crystal  space group  system  theory  remark  result
Cd<sub>4</sub>Te<sub>2</sub>SeS  I-42m, #121  (102) slab  ML-r2SCAN meta-GGA  -  surface energy γ 0.32 J m⁻²
Al(001) on top of KTaO<sub>3</sub>(110) (cubic perovskite type)  -  -  ML-r²SCAN+rVV10  this method failed a lab check  interface separation energy 1.05 J m⁻²
Fe<sub>2</sub>Si  P-62m, #189  (21-30) slab  ML-r2SCAN meta-GGA  -  work function φ 4.51 eV
Ca4Ni3C5  C2/m  -  ML-r²SCAN, from the Fermi surface  -  average unscreened plasma frequency 1.67 eV